melt-quenched amorphous 64TeO2·36GeO2 was studied in ML-r2SCAN+rVV10 (remark: a learned potential made the glass), where its E equals 49.7 GPa.
melt-quenched amorphous 52La2O3·48Nb2O5 was studied in ML-r2SCAN+rVV10 (remark: a learned potential made the glass), where its E equals 76 GPa.
Within ML-r2SCAN+rVV10, amorphous B38Ti33Si29 oxynitride with 23% N (remark: a learned potential made the glass) is found to have an E of 87 GPa.
melt-quenched amorphous 69.5SiO2·23.5TiO2·7In2O3 was studied in ML-r2SCAN+rVV10 (remark: a learned potential made the glass), where its E equals 68 GPa.
a-Fe87B10C3 was studied in ML-r2SCAN (remark: a learned potential made the glass; the modulus is about 15% above a fully relaxed glass's), where its E equals 158 GPa.
amorphous Si90Ca10 oxynitride with 27% N was studied in ML-r2SCAN+rVV10 (remark: a learned potential made the glass), where its E equals 104 GPa.
melt-quenched amorphous 65.8SrO·25.5Ta2O5·6Y2O3·2.7Al2O3 was studied in ML-r2SCAN+rVV10 (remark: a learned potential made the glass), where its E equals 70 GPa.
melt-quenched amorphous Hf0.94Al0.06O0.606N0.909 was studied in ML-r2SCAN+rVV10 (remark: a learned potential made the glass), where its E equals 169 GPa.